Machine-learning estimates, not calculations

- cubic AuZn(100)/cubic MgAu(111) stack: surrogate r²SCAN+rVV10 ideal work of separation 2.29 J m-2
- LaB$_6$(111) covered by RuAl(110): surrogate r²SCAN+rVV10 (remark: this method has passed no lab check, and failed one on pairs that react) ideal work of separation 2.6 J m-2
- tetragonal MoSi$_2$(101)/cubic Fe(110) stack: surrogate r²SCAN+rVV10 ideal work of separation 4.18 J m-2
- C40 NbGe$_2$(10-10)/tetragonal BaTe$_2$(112) stack: surrogate r²SCAN+rVV10 (remark: this method failed a lab check: work of separation) ideal work of separation 1.59 J m-2
- 1T-PtTe$_2$(0001)/cubic BaTe(100) stack: surrogate r²SCAN+rVV10 (remark: this method failed a lab check: work of separation) ideal work of separation 0.42 J m-2
- hexagonal YB$_2$(10-10)/rhombohedral Y$_6$WO$_{12}$(11-20) stack: surrogate r²SCAN+rVV10 (remark: this method failed a lab check: work of separation) ideal work of separation 2.02 J m-2
- Im-3m K(110) on F-43m TiCoSb(110): surrogate r²SCAN+rVV10 (remark: this method failed a lab check: work of separation) ideal work of separation 1.07 J m-2
- β-W(110)/hexagonal MoC(10-10) stack: surrogate r²SCAN+rVV10 ideal work of separation 5.76 J m-2
- rhombohedral Ti$_2$O$_3$(0001)/trigonal Pd$_3$P$_2$S$_8$(0001) stack: surrogate r²SCAN+rVV10 (remark: this method failed a lab check: work of separation) ideal work of separation 0.7 J m-2
- Pm-3m HfRu(100) on Ibam Ti6Ge5(010): surrogate r²SCAN+rVV10 ideal work of separation 4.55 J m-2
- Pb(001) on PdSi(011) (MnP structure): surrogate r²SCAN+rVV10 (remark: this method has passed no lab check, and failed one on pairs that react) ideal work of separation 1.35 J m-2
- cubic RhSi(111)/rhombohedral CrGeTe$_3$(0001) stack: surrogate r²SCAN+rVV10 (remark: this method failed a lab check: work of separation) ideal work of separation 1.55 J m-2